Estimates for ideal, clean interfaces

Within ML-predicted r2SCAN+rVV10, TeO₂(100) (P4₁2₁2) deposited on SnSe(111) (Cmcm) is found to have a work of separation W_sep of 0.36 J m⁻². Within ML-predicted r2SCAN+rVV10, Pnma FeB(210) on C2221 BaNb2O6(001) (remark: this method failed a lab check: work of separation) is found to have a work of separation W_sep of 1.37 J m⁻². Within ML-predicted r2SCAN+rVV10, NdMg₂(110) (Fd-3m) deposited on Lu(0001) (P6₃/mmc) is found to have a work of separation W_sep of 2.18 J m⁻². the RuAl(110)–BeO(11−20) interface was studied in ML-predicted r2SCAN+rVV10 (remark: this method failed a lab check: a work of adhesion's change between two substrates), where its work of separation W_sep equals 1.05 J m⁻². Within ML-predicted r2SCAN+rVV10, LaPb₃(110) (Pm-3m) deposited on TaN(10-10) (P-62m) is found to have a work of separation W_sep of 2.51 J m⁻². Within ML-predicted r2SCAN+rVV10, Rb₂TeCl₆(100) (Fm-3m) deposited on In₂O₃(100) (Ia-3) is found to have a work of separation W_sep of 0.81 J m⁻². YB₆(111) (Pm-3m) deposited on HoHg(111) (Pm-3m) was studied in ML-predicted r2SCAN+rVV10, where its work of separation W_sep equals 2.06 J m⁻². V₃S(101) (I-42m) deposited on InNbO₄(010) (P2/c) was studied in ML-predicted r2SCAN+rVV10 (remark: this method failed a lab check: work of separation), where its work of separation W_sep equals 2.55 J m⁻². TmTl(100) (Pm-3m) deposited on SiS₂(110) (Ibam) was studied in ML-predicted r2SCAN+rVV10 (remark: this method failed a lab check: work of separation), where its work of separation W_sep equals 2.03 J m⁻². Within ML-predicted r2SCAN+rVV10, Fddd TiGe2(001) on P63mc CdSe(0001)B (remark: this method failed a lab check: work of separation) is found to have a work of separation W_sep of 0.92 J m⁻². Pna21 CdP2(010) on Cmc21 Si2N2O(110) was studied in ML-predicted r2SCAN+rVV10, where its work of separation W_sep equals 1.05 J m⁻². Within ML-predicted r2SCAN+rVV10, Pt₂Ge(10-10) (P-62m) deposited on FePt(001) (P4/mmm) is found to have a work of separation W_sep of 4.4 J m⁻². Within ML-predicted r2SCAN+rVV10, CaF₂(110) (Fm-3m) deposited on AlInP₂(112) (P-4m2) [zincblende (110)] is found to have a work of separation W_sep of 1.1 J m⁻². Within ML-predicted r2SCAN+rVV10, RuAl(111) (Pm-3m) deposited on LaCu₂(0001) (P6/mmm) is found to have a work of separation W_sep of 4.77 J m⁻². Within ML-predicted r2SCAN+rVV10, BaHfN₂(001) (P4/nmm) deposited on AlAs(110) (F-43m) is found to have a work of separation W_sep of 0.58 J m⁻². SnF₄(001) (I4/mmm) deposited on AgCuS(110) (Cmcm) was studied in ML-predicted r2SCAN+rVV10, where its work of separation W_sep equals 0.51 J m⁻². Within ML-predicted r2SCAN+rVV10, PdCoO₂(0001) (R-3m) deposited on K₂SnCl₆(100) (Fm-3m) (remark: this method failed a lab check: work of separation) is found to have a work of separation W_sep of 0.74 J m⁻². TaN(10-10) (P-6m2) deposited on BaMg₂Bi₂(0001) (P-3m1) was studied in ML-predicted r2SCAN+rVV10 (remark: this method failed a lab check: work of separation), where its work of separation W_sep equals 0.89 J m⁻². Within ML-predicted r2SCAN+rVV10, P63/mmc CaIn2P2(0001) on P-3m1 Pd3P2S8(0001) is found to have a work of separation W_sep of 0.56 J m⁻². P63/mmc TaS2(0001) on Fm-3m Rb2O(111) was studied in ML-predicted r2SCAN+rVV10 (remark: this method failed a lab check: work of separation), where its work of separation W_sep equals 0.7 J m⁻². Within ML-predicted r2SCAN+rVV10, HfC(100) (Fm-3m) deposited on V₂AlC(0001) (P6₃/mmc) is found to have a work of separation W_sep of 3.94 J m⁻². MoTe₂(0001) (P6₃/mmc) deposited on Pr₂O₂Te(101) (I4/mmm) was studied in ML-predicted r2SCAN+rVV10, where its work of separation W_sep equals 0.32 J m⁻². Within ML-predicted r2SCAN+rVV10, MoP(0001) (P-6m2) deposited on BiFeO₃(11-20) (R3c) (remark: this method failed a lab check: work of separation) is found to have a work of separation W_sep of 3.44 J m⁻². Within ML-predicted r2SCAN+rVV10, the K(110)–MgF₂(110) interface (remark: this method failed a lab check: a work of adhesion's change between two substrates) is found to have a work of separation W_sep of 0.43 J m⁻².